Estimated by a model fitted to DFT

crystal & functional & remark & ideal work of separation [J m⁻²] \\
\hline
Fd3̄m Ge (111) on a P4/nmm AgLaOS (001) substrate & ML-r2SCAN+rVV10 & - & 1.26 \\
P4/mmm CoPt (100) on a Pm3̄m K₃AuO (110) substrate & ML-r2SCAN+rVV10 & this method failed a lab check: work of separation & 1.59 \\
P6₃/mmc PdTe (101̄0) on an I4/mcm Ta₂B (001) substrate & ML-r2SCAN+rVV10 & - & 3.22 \\
Pm3̄m FeNi₃ (110) on a Fm3̄m TbAs (100) substrate & ML-r2SCAN+rVV10 & - & 2.64 \\
R3̄m Ba₃V₂O₈ (011̄2) on a R3̄m NaTmS₂ (101̄4) substrate & ML-r2SCAN+rVV10 & - & 0.7 \\
P6₃/mmc Pt₂B (101̄0) on a Fm3̄m Co₂MnSi (111) substrate & ML-r2SCAN+rVV10 & - & 4.13 \\
P4/mmm BaNb₇O₉ (001) on a P3̄m1 SrZn₂As₂ (101̄1) substrate & ML-r2SCAN+rVV10 & this method failed a lab check: work of separation & 1.01 \\
P6₃/mmc Ti₂GaN (101̄1) on a P6̄m2 LiPd (101̄0) substrate & ML-r2SCAN+rVV10 & - & 2.83 \\
Pm3̄m LaMg (100) on a Fm3̄m MnO (100) substrate & ML-r2SCAN+rVV10 & this method failed a lab check: work of separation & 1.43 \\
Cr(110) on CaF2(110) (fluorite structure) & ML-r2SCAN+rVV10 & this method failed a lab check: a work of adhesion's change between two substrates & 0.84 \\
P6₃mc Ru₇B₃ (101̄0) on a Fm3̄m PtIn₂ (111) substrate & ML-r2SCAN+rVV10 & - & 3.02 \\
Pmmn Cu₃Ge (001) on a C2/m Sr₂Ru₃O₁₀ (100) substrate & ML-r2SCAN+rVV10 & - & 1.34 \\
Fm3̄m AcH₂ (111) on a Pnma Pt₂Ge₃ (100) substrate & ML-r2SCAN+rVV10 & - & 2.13 \\
Pm3̄m ThRh₃ (100) on a P2₁/m HfSe₃ (001) substrate & ML-r2SCAN+rVV10 & this method failed a lab check: work of separation & 2.13 \\
F4̄3m InSb (110) on a P2₁/c LaTaO₄ (001) substrate & ML-r2SCAN+rVV10 & - & 0.4 \\
P3̄m1 ZrTe₂ (0001) on a Pm3̄m TbZn (110) substrate & ML-r2SCAN+rVV10 & - & 1.36 \\
I4̄2d CuPN₂ (100) on a P4₂/mnm MgF₂ (100) substrate & ML-r2SCAN+rVV10 & - & 0.68 \\
P21/m ZrSe3(101) on Pbcm CaNb2O4(100) & ML-r2SCAN+rVV10 & - & 1.43 \\
P6/mmm NdGa₂ (101̄1) on a R3̄m PtCoO₂ (011̄2) substrate & ML-r2SCAN+rVV10 & - & 2.63 \\
P4/mmm TaRu (111) on a Pm3̄m BaZrO₃ (100) substrate & ML-r2SCAN+rVV10 & this method failed a lab check: work of separation & 2.55 \\
P6₃/mmc Ti (101̄1) on an I4̄ Ti₃Ge (101) substrate & ML-r2SCAN+rVV10 & - & 3.97 \\
Pm3̄m PrMg (110) on an I4̄ Zr₃Te (110) substrate & ML-r2SCAN+rVV10 & - & 2.29 \\
Cmcm HfGe₂ (021) on an Immm Nb₃B₄ (001) substrate & ML-r2SCAN+rVV10 & - & 3.56 \\
Pm3̄m VIr₃ (110) on a Pbcn BiVO₄ (010) substrate & ML-r2SCAN+rVV10 & this method failed a lab check: work of separation & 1.85 \\